Values estimated by a neural network for known or invented materials (not calculations):

According to ML-r²SCAN, the (310) tetragonal W₄Nb₅ surface (I4/mmm, no. 139) has an E_surf of 3.10 J m-2. At the ML-r²SCAN level, amorphous SiO2/HfO2 with an oxide layer of 75% W and 25% P (remark: a learned potential made the glass; this method failed a lab check; the HfO2 is largely crystalline) shows a gate threshold voltage shift of -0.269 V. According to ML-r²SCAN with HSE06 band edges, fluorine-site phosphorus in cubic ordered Ba₀.₂₅Ca₀.₇₅F₂ (Pm-3m, no. 221) (remark: further charges may be stable) has an ε(0/+) − Ev of 3.88 eV. At the ML-r²SCAN+rVV10 level, tetragonal Al₂GeTe (I-42d, no. 122) shows an average LTC at room temperature excluding isotope scattering, from r2SCAN Boltzmann transport calculations of 24.1 W/mK. According to ML-GGA-PBEsol, hexagonal MgV₂Ge (P6₃/mmc, no. 194) has a formation energy of -0.12 eV atom⁻¹. At the ML-r²SCAN+rVV10 level, a film of rhombohedral NiS(10-11) on orthorhombic SnS(100) (remark: this method failed a lab check) shows an interface separation energy of 0.60 J m-2. According to ML-r²SCAN, tetragonal Mn₃IrBe (P4mm, no. 99) has a B0 of 129 GPa. At the ML-HSE level, triclinic Dy₂MgNiP₂ (P1, no. 1) (remark: 4f levels left out) shows an estimated band-gap energy of 0.00 eV. At the ML-r²SCAN level, orthorhombic Co₄ZnB₄ (Immm, no. 71) shows a B0 of 247 GPa. At the ML-r²SCAN level, monoclinic Y₄Ni₂SbSn₄ (C2/m, no. 12) shows a plasma frequency ωp of 2.54 eV. According to ML-r²SCAN, trigonal Sm₂O₂(TiN₂) (P-3m1, no. 164) has an electron effective mass of 0.68 m₀. At the ML-r²SCAN+U and HSE06 level, BaSrCoTeO6 (P-1) shows a high-frequency dielectric constant of 3.90. At the ML-r²SCAN+rVV10 level, the Cu₃Au(111)–WSSe monolayer (Se side down) interface shows a work per unit area to rigidly separate the interface of 0.65 J m-2. At the ML-HSE06 + SOC level, the Si₀.₅₉₃₇₅Ru₀.₄₀₆₂₅–SiGe (Ge fraction 0.03125) heterointerface on Ge(110) (remark: this method failed a lab check) shows a conduction-band offset (Si₀.₉₆₈₇₅Ge₀.₀₃₁₂₅ minus Si₀.₅₉₃₇₅Ru₀.₄₀₆₂₅) of -0.22 eV. At the ML-r²SCAN level, Si(111) covered by ZrRu₂ shows an interfacial energy per unit area (γ_int) of -0.44 J m-2. According to ML-r²SCAN, hexagonal CaSc₃Au₂ (P6/mmm, no. 191) has a plasma frequency ωp of 2.50 eV.